Estimated by a model fitted to DFT

HfO2 in Pca21, extra N atom between lattice sites adjacent to substitutional Al on the Hf site by ML-predicted HSE06 -> binding energy at E_F = the conduction band's bottom 0.13 eV